LiCr₂MgO₂ (P-1) | ML-r2SCAN | predicted band gap: 0.00 eV
Ti₂Pt₃Cu₂ (C2/m) | ML-r2SCAN | predicted band gap: 0.00 eV
Ba2NdNi6IrO12 (P31m) | ML-r2SCAN+U (remark: 4f levels left out) | predicted band gap: 0.30 eV
La₃ZnSnAsRu (P3m1) | ML-r2SCAN | predicted band gap: 0.00 eV
MgZn₂O₂S (Cmc2₁) | ML-r2SCAN+rVV10 | predicted band gap: 2.41 eV
VNi₄Rh (F-43m) | ML-r2SCAN | predicted band gap: 0.00 eV
AgBaSn₃ (P3m1) | ML-r2SCAN | predicted band gap: 0.00 eV
Li₂AgSbS₄ (P-1) | ML-r2SCANh | predicted band gap: 2.36 eV
Ta2Zn5Ir6Au (Cm) | ML-r2SCAN | predicted band gap: 0.00 eV
ordered Ca₀.₂₅Sr₀.₇₅MnSb₃ (P-6m2) | ML-r2SCAN+U | predicted band gap: 0.00 eV
Cs3K7BaP4 (R3m) | ML-r2SCAN | predicted band gap: 0.93 eV
Sr₂Cu₅F₁₄ (C2/c) | ML-r2SCAN | predicted band gap: 1.45 eV